According to ML-DFT (r2SCAN), BaTi3Nb3ZnSi5 (space group Pmc21) has an enthalpy of formation of -0.61 eV/atom.
According to ML-r2SCAN+rVV10, Ba24Sr4Pd3Au43 (space group I-4m2) has an enthalpy of formation of -0.76 eV/atom.
At the ML-DFT (r2SCAN) level, GaThCl7 (space group P21/c) shows an enthalpy of formation of -2.01 eV/atom.
At the ML-DFT (r2SCAN) level, AgZnAl2 (space group R-3m) shows an enthalpy of formation of 0.02 eV/atom.
According to ML-DFT (r2SCAN), Rb3K2MgF9 (space group P-3m1) has an enthalpy of formation of -2.78 eV/atom.
According to ML-DFT (r2SCAN), Zr2BiSb4 (space group P-62m) has an enthalpy of formation of -0.43 eV/atom.
At the ML-DFT (r2SCAN) level, Ti4CrCuPtN2 (space group P4/mmm) shows an enthalpy of formation of -1.09 eV/atom.
At the ML-DFT (r2SCAN) level, Cd3Ga2As2Se2S (space group Pmn21) shows an enthalpy of formation of -0.62 eV/atom.
At the ML-DFT (r2SCAN) level, Zn4In6O12Se (space group I-43m) shows an enthalpy of formation of -1.63 eV/atom.
According to ML-DFT (r2SCAN), Ca3Ni4Au4 (space group Imma) has an enthalpy of formation of -0.41 eV/atom.
According to ML-DFT (r2SCAN), NiZnAl4 (space group P4/nbm) has an enthalpy of formation of -0.23 eV/atom.
According to ML-HSE06+D3, RbGaB2As2Te2 (space group I-4m2) has an enthalpy of formation of -0.22 eV/atom.
According to ML-DFT (r2SCAN), Zn4S2NF (space group C2) has an enthalpy of formation of -0.95 eV/atom.
At the ML-r2SCAN+rVV10 level, Li2ScZrSb8O15N (space group C2) shows an enthalpy of formation of -1.85 eV/atom.
According to ML-DFT (r2SCAN), HfSc2TiO7 (space group Cmc21) has an enthalpy of formation of -3.68 eV/atom.
At the ML-r2SCAN+U level, Mg2MnTeO6 (space group R3) shows an enthalpy of formation of -2.22 eV/atom.